Neural-network predictions for materials that may not exist (not calculations).

HgIn2S4 (Cmcm) | ML-r²SCAN | stiffness coefficient c66 25 GPa
Y5Ir2In4 (Pbam) | ML-r²SCAN | stiffness coefficient c66 47 GPa
ZrMnAs (Pnma) | ML-r²SCAN | stiffness coefficient c66 112 GPa
Ca2Cu3ZnGa4 (P-4m2) | ML-r²SCAN | stiffness coefficient c66 28 GPa
Ba8Fe2Ru2O13 (C2/m) | ML-r2SCAN+U | stiffness coefficient c66 43 GPa
Sr2RuIrGe4 (Amm2) | ML-r²SCAN | stiffness coefficient c66 49 GPa
CoCu8Mo (Pbcn) | ML-r²SCAN | stiffness coefficient c66 67 GPa
CrPF5 (P21/c) | ML-r2SCAN+U | stiffness coefficient c66 11 GPa
La4AsSe2Te (P2/m) | ML-r2SCAN+rVV10 | stiffness coefficient c66 38 GPa
Sr3HoBi4RhO12 (C2) | ML-r²SCAN | stiffness coefficient c66 33 GPa
Ca2Ni3IrAs4 (P-4m2) | ML-r²SCAN | stiffness coefficient c66 34 GPa
KZn4Ru2 (Cmmm) | ML-r²SCAN | stiffness coefficient c66 25 GPa
Ni3Rh4P4 (Immm) | ML-r²SCAN | stiffness coefficient c66 89 GPa
Ra2Ca3Mo4P10W6O50 (C2/c) | ML-r2SCAN+U | stiffness coefficient c66 45 GPa
C18F18Co2 (P-1) | ML-r2SCAN+rVV10 | stiffness coefficient c66 8 GPa
Mg4In5V (P-1) | ML-r²SCAN | stiffness coefficient c66 24 GPa